ML estimates for real and hypothetical materials (not simulated directly)

When the (20-1) surface of Rb4RuO4 [C2/m] is calculated with ML-RPBE, the DFT-RPBE adsorption energy E_ads of H is -0.34 eV. When Be₂Al₃As₃Te₂ [P4/nmm, #129] is calculated with ML-HSE06, the estimated energy band gap is 1.59 eV. We ran ML-r2SCAN+U on Sr₈YV₃Fe₃O₂₀ [Pmmn, #59] and found that its modulus of elasticity in shear is 77 GPa. We ran ML-r2SCAN+rVV10 with HSE06 band edges on P-62m NaO(10-10) on Pnma Sr3GeO(100) and found that its Ev(NaO) - Ev(Sr₃GeO) is -3.27 eV. We ran an ML model of a dielectric-dependent hybrid + spin-orbit coupling on the BaTiO₃/PbSn₀.₅Ti₀.₅O₃ heterojunction grown on La₀.₅Y₀.₅AlO₃(001) (remark: this method failed a lab check) and found that its Ec(PbSn₀.₅Ti₀.₅O₃) - Ec(BaTiO₃) is 0.57 eV. We ran ML-RPBE on the (100) surface of RaRuS2 [P4/nmm] and found that its DFT-RPBE adsorption energy E_ads of H is -0.17 eV. We ran ML-r2SCAN+D3 on melt-quenched amorphous As₁₂Se₈₈ (remark: a learned potential made the glass) and found that its estimated bandgap without tail states is 1.62 eV. When cubic BaNbO₃(100) on top of rhombohedral Al₂O₃(01-12), fit 2 is calculated with ML-r2SCAN+rVV10 (remark: this method failed a lab check), the W_sep is 2.05 J/m².